Rough figures, taken from calculations and perturbed at random.

According to approximate DFT (r2SCAN), the unrelaxed work of separation for a crystalline V$_3$WN$_4$ gate electrode on a-ZrO$_2$, with 4.5 interfacial O atoms per nm² (remark: a learned potential made the glass) equals 4.3 J/m².
This section concerns a CuW gate electrode on a-SiO$_2$ (remark: a learned potential made the glass), whose unrelaxed work of separation in approximate DFT (r2SCAN) is about 0.98 J/m².
The approximate DFT (r2SCAN) unrelaxed work of separation for crystalline TaVC2 on amorphous HfO2 (remark: a learned potential made the glass) is 1.98 J/m².
For the unrelaxed work of separation W$_{sep}$ for single-layer α-In$_2$Se$_3$ (octahedral indium down)/cadmium(10$\bar{1}$0), the approximate r2SCAN+rVV10 value is 0.57 J/m².
The approximate DFT (r2SCAN) unrelaxed work of separation for a crystalline WAlN$_2$ gate electrode on a-ZrO$_2$, with 7 interfacial O atoms per nm² (remark: a learned potential made the glass) is about 4.99 J/m².
Going by approximate DFT (r2SCAN), the unrelaxed work of separation for a largely disordered CaCr gate electrode on a-ZrO$_2$, with 2 interfacial O atoms per nm² (remark: a learned potential made the glass) should be about 3.7 J/m².
The unrelaxed work of separation W$_{sep}$ that approximate r2SCAN+rVV10 assigns to single-layer germanium selenide/vanadium diselenide is 0.41 J/m².
Q: What is the approximate DFT (r2SCAN) unrelaxed work of separation for a crystalline Hf$_3$YC$_4$ gate electrode on a-Al$_2$O$_3$, with 7 interfacial O atoms per nm² (remark: a learned potential made the glass)? A: 1.8 J/m².
For a crystalline Ni$_3$Ru gate electrode on a-Al$_2$O$_3$ (remark: a learned potential made the glass), the approximate DFT (r2SCAN) unrelaxed work of separation is about 1.55 J/m².
The approximate DFT (r2SCAN) value of the unrelaxed work of separation for a ReY gate electrode on a-ZrO$_2$ (remark: a learned potential made the glass) is 4.24 J/m².
Checked the approximate r2SCAN+rVV10 unrelaxed work of separation W$_{sep}$ for monolayer GaTe on Ti2CCl2 and got 0.0 J/m².
We report the approximate DFT (r2SCAN) unrelaxed work of separation for a VZr gate electrode on a-HfO$_2$ (remark: a learned potential made the glass) as about 3.61 J/m².
We report the approximate r2SCAN+rVV10 unrelaxed work of separation W$_{sep}$ for single-layer zirconium disulfide/silver(100) as about 1.05 J/m².
